Compound & Space group & Case & Method & Result \\
\hline
K4MgBe4Zn2O9 & Pbcm & temperature: 300 & ML-r2SCAN meta-GGA & isotopically pure average lattice thermal conductivity at 300 K (r2SCAN, BTE) 1.8 W/m-K \\
Ag$_3$HfIn$_2$O$_9$ & C2 & at 300 K & ML-r2SCAN+U & κ$_{lat}$ without phonon-isotope scattering 4 W/m-K \\
KNaEuTaO$_5$ & P4/nmm & at 300 K & ML-r2SCAN meta-GGA & κ$_{lat}$ without phonon-isotope scattering 3.0 W/m-K \\
Zr$_2$Pt$_2$SnGe & Pm & - & ML-r2SCAN meta-GGA & isotopically pure average lattice thermal conductivity at 300 K (r2SCAN, BTE) 12 W/m-K \\
AgAlSnS$_4$ & P4$_3$22 & - & ML-r2SCAN+rVV10 & isotopically pure average lattice thermal conductivity at 300 K (r2SCAN, BTE) 2.4 W/m-K \\
CaTi$_3$VNiO$_{10}$ & P1 & at 300 K & ML-r2SCAN+U & κ$_{lat}$ without phonon-isotope scattering 4 W/m-K \\
Cs$_2$MgSi$_4$Te$_8$ & I$\bar{4}$2m & temperature: 300 & ML-r2SCAN meta-GGA & isotopically pure average lattice thermal conductivity at 300 K (r2SCAN, BTE) 0.26 W/m-K \\
HfZr$_3$Sc$_{10}$HgO$_{24}$ & P1 & - & ML-r2SCAN meta-GGA & isotopically pure average lattice thermal conductivity at 300 K (r2SCAN, BTE) 4 W/m-K \\
Li$_4$HfS$_4$ & Pnma & temperature: 300 & ML-r2SCAN meta-GGA & isotopically pure average lattice thermal conductivity at 300 K (r2SCAN, BTE) 2.0 W/m-K \\
Ba$_2$Sm$_3$Ag$_3$As$_2$S$_{10}$ & P2$_1$/c & at 300 K & ML-r2SCAN meta-GGA & κ$_{lat}$ without phonon-isotope scattering 0.7 W/m-K \\
CsScCdS3 & Cmcm & at 300 K & ML-r2SCAN+rVV10 & κ$_{lat}$ without phonon-isotope scattering 1.8 W/m-K \\
AgScTe$_2$ & P3m1 & temperature: 300 & ML-r2SCAN meta-GGA & isotopically pure average lattice thermal conductivity at 300 K (r2SCAN, BTE) 1.0 W/m-K \\
Cr2SiO4 & Fddd & at 300 K & ML-r2SCAN+U & κ$_{lat}$ without phonon-isotope scattering 15 W/m-K \\
BeCa$_3$O$_4$ & C2 & at 300 K & ML-r2SCAN meta-GGA & κ$_{lat}$ without phonon-isotope scattering 5 W/m-K \\
LiAuSe & Fddd & at 300 K & ML-r2SCAN+rVV10 & κ$_{lat}$ without phonon-isotope scattering 1.3 W/m-K \\
Cs$_2$LiTlBr$_6$ & Fm$\bar{3}$m & at 300 K & ML-r2SCAN+rVV10 & κ$_{lat}$ without phonon-isotope scattering 0.5 W/m-K \\